Estimated by a model fitted to DFT

{"formula": "P42/nmc ZrO2(001) on Pbam Bi2Al4O9(001)", "xc": "ML-predicted r2SCAN+rVV10", "work of interfacial separation [J m⁻²]": 0.58}
{"formula": "film of orthorhombic PtSi (011) on body-centered cubic Li (100)", "xc": "ML-predicted r2SCAN+rVV10", "work of interfacial separation [J m⁻²]": 2.22}
{"formula": "film of orthorhombic ScAlN2 (010) [wurtzite (10-10)] on cubic antiperovskite Ca3PN (110)", "xc": "ML-predicted r2SCAN+rVV10", "work of interfacial separation [J m⁻²]": 1.23}
{"formula": "Os (0001) on a BaO-terminated cubic perovskite-structured BaSnO3 (001) substrate", "xc": "ML-predicted r2SCAN+rVV10", "remark": "this method failed a lab check: a work of adhesion's change between two substrates", "work of separation (WoS) [J m⁻²]": 0.76}
{"formula": "film of cubic SrTl (110) on tetragonal Sr4P2O (001)", "xc": "ML-predicted r2SCAN+rVV10", "remark": "this method failed a lab check: work of separation", "work of interfacial separation [J m⁻²]": 0.7}
{"formula": "film of tetragonal NbTe4 (100) on rhombohedral PtTe (0001)", "xc": "ML-predicted r2SCAN+rVV10", "work of interfacial separation [J m⁻²]": 0.39}
{"formula": "film of cubic TmMg (100) on tetragonal TiAl3 (112)", "xc": "ML-predicted r2SCAN+rVV10", "work of interfacial separation [J m⁻²]": 2.58}
{"formula": "film of tetragonal Mo5Si3 (110) on cubic Mg2Sn (110)", "xc": "ML-predicted r2SCAN+rVV10", "remark": "this method failed a lab check: work of separation", "work of interfacial separation [J m⁻²]": 2.15}
{"formula": "film of orthorhombic Ag3Sn (100) on orthorhombic ScGe (001)", "xc": "ML-predicted r2SCAN+rVV10", "work of interfacial separation [J m⁻²]": 1.55}
{"formula": "P63/mmc Ti3Al(10-10) on Fm-3m Li2O(111)", "xc": "ML-predicted r2SCAN+rVV10", "remark": "this method failed a lab check: work of separation", "work of interfacial separation [J m⁻²]": 1.25}
{"formula": "film of orthorhombic Fe3Al2Si4 (010) on orthorhombic TiSi (001)", "xc": "ML-predicted r2SCAN+rVV10", "work of interfacial separation [J m⁻²]": 2.56}
{"formula": "film of hexagonal Ru7B3 (10-10) on orthorhombic inverse perovskite Sr3SiO (010)", "xc": "ML-predicted r2SCAN+rVV10", "remark": "this method failed a lab check: work of separation", "work of interfacial separation [J m⁻²]": 2.39}
{"formula": "film of orthorhombic perovskite SrNbO3 (010) on cubic Ir (100)", "xc": "ML-predicted r2SCAN+rVV10", "work of interfacial separation [J m⁻²]": 3.27}
{"formula": "film of cubic Cs2PbCl6 (110) on cubic PbSe (110)", "xc": "ML-predicted r2SCAN+rVV10", "work of interfacial separation [J m⁻²]": 0.68}
{"formula": "film of SnSe (100) (Pnma) on rhombohedral NaInSe2 (10-11)", "xc": "ML-predicted r2SCAN+rVV10", "work of interfacial separation [J m⁻²]": 0.34}
{"formula": "film of stannite-type Cu2CdSnTe4 (001) on cubic ZnTe (110)", "xc": "ML-predicted r2SCAN+rVV10", "work of interfacial separation [J m⁻²]": 0.27}